- TlSrBiF6 [Cmmm]: ML-r2SCAN bulk modulus B0 56 GPa
- VCrMn4Ir6B6 [Pm]: ML-r2SCAN bulk modulus B0 245 GPa
- amorphous Si53P28Sr19 oxide: ML-r²SCAN+rVV10 (remark: a learned potential made the glass) material density 2.78 g/cm³
- HfNiH3 [Pnma]: ML-r2SCAN modulus of rigidity (G) 70 GPa
- Cs10KBiCu4Nb4Te20 [C2]: ML-r²SCAN+rVV10 modulus of rigidity (G) 5.7 GPa
- CrOF [Pmn21], (010) slab: ML-r²SCAN+U+rVV10 IP 6.65 eV
- ScAs on 4H-SiC(000-1): ML-r2SCAN interfacial energy 2.15 J m-2
- W5Si3(110)/cubic ZnS(110) contact: ML-r²SCAN+rVV10 with HSE06 band edges (remark: this method failed a lab check) n-SBH 1.21 eV
- crystalline TaWN2/a-ZrO2 interface: ML-r2SCAN (remark: a learned potential made the glass) unrelaxed Wad 1.37 J m-2
- Tl3Pm2ErTe6 [C2/m], Er and Pm on each other's sites, charge: 0: ML-r²SCAN+rVV10 swap energy ΔE_swap for two nearby atoms -0.01 eV
- LaRh2/Si(111) interface, with interfacial Be: ML-r²SCAN with HSE06 band edges (remark: this method failed a lab check) n-SBH 0.61 eV
- Pt5GeSi [P4/mmm], (112) slab: ML-RPBE ΔE_ads(OH) at the RPBE level 0.00 eV
- KTlCrO4 [Cm]: ML-r²SCAN+rVV10 modulus of rigidity (G) 12.7 GPa
- CuAu(101) on La2SiO5(100) (X1 oxyorthosilicate structure): ML-r²SCAN+rVV10 (remark: this method failed a lab check) work of separation 0.89 J m-2
- Sr4Ag3Ge [Pmm2]: ML-r2SCAN plasma frequency ωp 2.68 eV
- MgRu/a-HfO2 interface, with 2 O/nm² at the interface: ML-r2SCAN (remark: a learned potential made the glass; this method failed a lab check) EWF 3.59 eV
- LaCu3Sc4O12 [Im-3]: ML-r2SCAN bulk modulus B0 192 GPa
- Pd3Al7 [Im-3m], (111) slab: ML-r2SCAN work function φ 4.24 eV
- Mg14InBi [P-6m2], (20-21) slab: ML-r2SCAN E_ads(O) from r2SCAN -2.21 eV
- BaTi0.5Ge0.5O3/SrSnO3 on BaSn0.5Ge0.5O3(001): an ML model of a dielectric-dependent hybrid + spin-orbit coupling (remark: this method failed a lab check) ΔEc (SrSnO3 relative to BaTi0.5Ge0.5O3) -0.47 eV
- SnS2 [Fdd2], S_Sn center: ML-r²SCAN+rVV10 with HSE06 band edges (remark: further charges may be stable) acceptor ionization energy (0/-1) 2.08 eV
- YF3(001) (β-YF3 type)/Zn(0001) interface: ML-r²SCAN+rVV10 with HSE06 band edges n-SBH 4.16 eV
- Sr5Al6O14 [Cmc21], Mn_Al center: ML-r²SCAN with HSE06 band edges (remark: further charges may be stable) acceptor ionization energy (0/-1) 3.73 eV
- amorphous SiO2/HfO2 with an oxide layer of 75% Ca and 25% Ba: ML-r2SCAN (remark: a learned potential made the glass; this method failed a lab check; the HfO2 is largely crystalline) ΔVt -1.045 V
- K3RbNbCd2Sb3O12 [Cm], calculated at 300 K: ML-r2SCAN isotopically pure lattice thermal conductivity 1.59 W m⁻¹ K⁻¹
- Mg4P6N12Se [I-43m], v_P^× center, P-rich regime: ML-r2SCAN defect formation energy 9.34 eV
- CsPd2Ga2O8 [P42/m], (100) slab: ML-r2SCAN work function φ 5.69 eV
- Ta3Sn2W6C10 [Immm]: ML-r²SCAN, quasi-harmonic to first order mean linear thermal expansion coefficient at 300 K from r2SCAN 5.8 ppm/K
- NiTi2V2N3 [P21/m]: ML-r2SCAN modulus of rigidity (G) 144 GPa
- P41212 Ti5Si4(001) on Pnma YAlO3(001), fit 2: ML-r²SCAN+rVV10 (remark: this method failed a lab check) work of separation 2.07 J m-2
- Sb5Sn6Au [P21212]: ML-r2SCAN formation energy 0.01 eV/atom
- Y(0001)/1L arsenene junction: ML-r²SCAN+rVV10 work per unit area to rigidly separate the interface 4.03 J m-2